Surrogate-model predictions

Nb3S4(10-10)/GeSe(001) interface by estimated r2SCAN+rVV10 (remark: this method failed a lab check: work of separation) → W_sep 0.97 J/m^2
ZrSiO4(110)/CuAlTe2(001) interface by estimated r2SCAN+rVV10 → W_sep 0.24 J/m^2
GaSb(111)A/cubic GeTe(111) interface by estimated r2SCAN+rVV10 → W_sep 0.75 J/m^2
Pb(100)/RuIn3(101) interface by estimated r2SCAN+rVV10 (remark: this method failed a lab check: work of separation) → W_sep 1.32 J/m^2
Li2Te(111)/AgCuS(001) interface by estimated r2SCAN+rVV10 → W_sep 0.61 J/m^2
R-3m KLaO2(10-14) on P63/mmc LaSeF(10-10) by estimated r2SCAN+rVV10 → W_sep 0.46 J/m^2
Ti2O(10-10)/Ir3Si4(100) interface by estimated r2SCAN+rVV10 → W_sep 4.5 J/m^2
MgSe2(100)/InGaSb2(001) [zincblende (100)] interface by estimated r2SCAN+rVV10 → W_sep 0.69 J/m^2
Bi2Ru2O7(111)/GdVO4(100) interface by estimated r2SCAN+rVV10 (remark: this method failed a lab check: work of separation) → W_sep 1.29 J/m^2
Cu2CdGeS4(010)/Ag3AsS4(010) interface by estimated r2SCAN+rVV10 → W_sep 0.7 J/m^2
ThIr5(0001)/CaMg2Sb2(0001) interface by estimated r2SCAN+rVV10 (remark: this method failed a lab check: work of separation) → W_sep 3.14 J/m^2
FeNi3(110)/cubic C(110) interface by estimated r2SCAN+rVV10 (remark: this method failed a lab check: work of separation) → W_sep 4.58 J/m^2
Zr3O(0001)/BaNbO3(111) interface by estimated r2SCAN+rVV10 → W_sep 2.72 J/m^2
AgInO2(01-12)/GaP(110) interface by estimated r2SCAN+rVV10 → W_sep 0.96 J/m^2
C2/c ZnSiO3(110) on I-42d AgInS2(110) by estimated r2SCAN+rVV10 → W_sep 0.74 J/m^2
YIr2(111)/hexagonal BN(0001) interface by estimated r2SCAN+rVV10 (remark: this method failed a lab check: work of separation) → W_sep 0.91 J/m^2
WTe2(001)/Cu3Al(001) interface by estimated r2SCAN+rVV10 → W_sep 0.76 J/m^2
Au(001)/ScPO4(100) interface by estimated r2SCAN+rVV10 (remark: this method failed a lab check: a work of adhesion's change between two substrates) → W_sep 0.53 J/m^2
Ba2ZnO3(001)/SiSe2(110) interface by estimated r2SCAN+rVV10 → W_sep 0.4 J/m^2
I4/mcm Ir3Si(101) on P6/mmm YCu5(11-21) by estimated r2SCAN+rVV10 → W_sep 4.06 J/m^2
Pm-3m SrTl(110) on Imma Ca3GeO(121) by estimated r2SCAN+rVV10 (remark: this method failed a lab check: work of separation) → W_sep 0.93 J/m^2
CaAgP(10-10)/InP(111)B interface by estimated r2SCAN+rVV10 → W_sep 1.71 J/m^2
Pt2B(10-10)/TiRu(100) interface by estimated r2SCAN+rVV10 → W_sep 4.97 J/m^2
NaMgF3(010)/Cu3TaS4(100) interface by estimated r2SCAN+rVV10 → W_sep 0.64 J/m^2
Fm-3m Pb(111) on Fm-3m NbN(100) by estimated r2SCAN+rVV10 → W_sep 1.07 J/m^2
I41md NbAs(103) on F-43m GaAs(110) by estimated r2SCAN+rVV10 (remark: this method failed a lab check: work of separation) → W_sep 0.82 J/m^2
Fm-3m Pd(111) on I4/mcm Pt3Ge(101) by estimated r2SCAN+rVV10 → W_sep 3.72 J/m^2
Ta3B2(110)/α-W(110) interface by estimated r2SCAN+rVV10 → W_sep 7.18 J/m^2
Nb5N6(10-10)/HoTl(100) interface by estimated r2SCAN+rVV10 → W_sep 4.21 J/m^2
TiSi2(010) (Fddd)/ZnSe(100) interface by estimated r2SCAN+rVV10 (remark: this method failed a lab check: work of separation) → W_sep 1.01 J/m^2
Mo3Si(110)/WC(10-10) interface by estimated r2SCAN+rVV10 → W_sep 4.81 J/m^2
WC(11-20)/Na(110) interface by estimated r2SCAN+rVV10 → W_sep 1.56 J/m^2